Surrogate-model predictions

Q: What does ML-HSE06 give for a nearest-neighbor pair of a Be atom at an interstitial site and substitutional N on the O sublattice in MgO [Fm-3m]?
A: The binding energy (attraction positive) for N_O(-1) + Be_i(+2) → N_O–Be_i(+1) is 2.28 eV.